Crystal; Space group; Case; Theory; Remark; Result
Y11Mg9Ag4; No. 65; (010) face; ML-DFT (r2SCAN); -; work function 3.25 eV
AgTaO3/YScxIn1−xO3 (x = 0.25) interface, coherently strained to (001)-oriented LaGaO3; -; -; an ML model of a dielectric-dependent hybrid + SOC; this method failed a lab check; electron barrier from the first layer into the second 1.79 eV
NaGeZr2As3; C2/m; -; ML-r²SCAN+rVV10; -; bulk modulus 62 GPa
Ca4Bi2P4O17; No. 15; -; ML-DFT (r2SCAN); -; bulk modulus 77 GPa
Y3Si5/GaN(0001) Schottky junction; -; -; ML-DFT (r2SCAN); -; interface energy 0.41 J/m²
La2SeBr4; No. 1; -; ML-r²SCAN+rVV10; -; formation energy -2.31 eV/atom
Li4RhGa2; No. 166; -; ML-r²SCAN, quasi-harmonic to first order; -; mean linear thermal expansion at 300 K by r2SCAN 26.9 10⁻⁶/K
Sc4Rh2Au; R-3m; (10-11) surface; ML-DFT (r2SCAN); -; work function 3.16 eV
non-crystalline (Ta2O5)0.389(TeO2)0.611; -; -; ML-r²SCAN with HSE06's shift; "a learned potential made the glass; this method failed a lab check"; estimated Tauc gap 4.00 eV
Ag2Al2SeS3; No. 5; -; ML-DFT (r2SCAN); -; static dielectric constant 7.9
bcc V; -; dilute limit of Ag doping; ML-DFT (r2SCAN); -; heat of solution from its element 0.99 eV
TaPd3 on Si(110), with segregated In; -; -; ML-r²SCAN with HSE06 band edges; this method failed a lab check; electron barrier 0.60 eV
Cu alloyed with Li (T = 750 K); -; -; ML-DFT (r2SCAN); -; free energy of segregation to grain boundaries -0.23 eV
Ba15Zr7Ga2Po7O46; Fm-3m; -; ML-DFT (r2SCAN); -; formation energy -2.76 eV/atom
Fe4CoAg5; No. 123; (105) face; ML-RPBE; -; adsorption energy of H2O by RPBE -0.19 eV
YAuS2; No. 166; Au interstitial; ML-hybrid DFT (HSE06); further charges may be stable; transition level above valence band (0/-1) 2.20 eV
monolayer Bi2Se3/Pd(100); -; -; ML-r²SCAN+rVV10 with HSE06 band edges; this method failed a lab check; electron barrier -0.47 eV
film of NbN(100) (Fm-3m) on BaCu2S2(100) (Pnma); -; -; ML-r²SCAN+rVV10 with HSE06 band edges; this method failed a lab check; electron barrier 0.78 eV
Ca4Ti2O; No. 139; Ca diffusing interstitially, ion charge: 2, path: the easiest; ML-r²SCAN+rVV10 on a learned potential's paths; -; migration barrier 0.18 eV
Ba3Au/a-ZrO2, with 2 O/nm² at the interface; -; -; ML-DFT (r2SCAN); a learned potential made the glass; unrelaxed work of separation 2.90 J/m²
two-layer Ga2Se3 slab; -; -; ML-r²SCAN+rVV10; this method failed a lab check; work of separation 0.261 J/m²
PdCoO2/AlGaN2(0001) Schottky junction; -; -; ML-r²SCAN with HSE06 band edges; this method failed a lab check; electron barrier 1.45 eV
Sr5CaSn2Te4S4; No. 8; -; ML-r²SCAN+rVV10; -; bulk modulus 40.9 GPa
NaTaO3/KTaO3 interface, coherently strained to (001)-oriented K0.5Ag0.5NbO3; -; -; an ML model of a dielectric-dependent hybrid + SOC; this method failed a lab check; hole barrier from the first layer into the second 0.01 eV